Machine-learning estimates, not calculations

With ML-r2SCAN+rVV10, we obtain for a MgB₂(101̄1)/BaBiO₃(010) stack (remark: this method failed a lab check: work of separation) a work of separation of 3.09 J/m².
Calculations on a LaPt₂(111)/ZrSe₃(001) stack with ML-r2SCAN+rVV10 (remark: this method failed a lab check: work of separation) yield a work of separation of 1.7 J/m².
With ML-r2SCAN+rVV10, we obtain for a ScGe(111)/BaS₃(100) stack (remark: this method failed a lab check: work of separation) a work of separation of 1.57 J/m².
Calculations on Pnma Ni2Ge(001) on I41/amd YSi2(101) with ML-r2SCAN+rVV10 yield a work of separation of 3.4 J/m².
With ML-r2SCAN+rVV10, we obtain for a Pd(100)/Ni₃P(100) stack a work of separation of 3.57 J/m².
With ML-r2SCAN+rVV10, we obtain for a V₃Sn(100)/body-centered cubic W(100) stack a work of separation of 5.66 J/m².
With ML-r2SCAN+rVV10, we obtain for a LaGa₂(0001)/La₂O₂Te(102) stack (remark: this method failed a lab check: work of separation) a work of separation of 1.16 J/m².
With ML-r2SCAN+rVV10, we obtain for a W₅Si₃(100)/PaN(100) stack a work of separation of 2.93 J/m².
Calculations on a GdAlO₃(100)/RbI(110) stack with ML-r2SCAN+rVV10 yield a work of separation of 0.52 J/m².
With ML-r2SCAN+rVV10, we obtain for a Th₂N₂Te(102)/BaO(100) stack a work of separation of 0.8 J/m².
Calculations on a Ni₃B(010)/HfSe₂(0001) stack with ML-r2SCAN+rVV10 (remark: this method failed a lab check: work of separation) yield a work of separation of 1.53 J/m².
Calculations on Cd(0001) deposited on Ti-terminated Ti₂AlC(0001) with ML-r2SCAN+rVV10 (remark: this method has passed no lab check, and failed one on pairs that react) yield a work of separation of 3.11 J/m².
Calculations on a Ta(110)/TmIn₃(111) stack with ML-r2SCAN+rVV10 yield a work of separation of 3.1 J/m².
With ML-r2SCAN+rVV10, we obtain for a V₅Si₃(110)/RuSi(110) stack (remark: this method failed a lab check: work of separation) a work of separation of 4.42 J/m².
With ML-r2SCAN+rVV10, we obtain for I41md TaP(103) on P63/mmc BN(0001) (remark: this method failed a lab check: work of separation) a work of separation of 0.35 J/m².
With ML-r2SCAN+rVV10, we obtain for K(110) deposited on α-cristobalite-structured SiO₂(101) (remark: this method failed a lab check: a work of adhesion's change between two substrates) a work of separation of 0.37 J/m².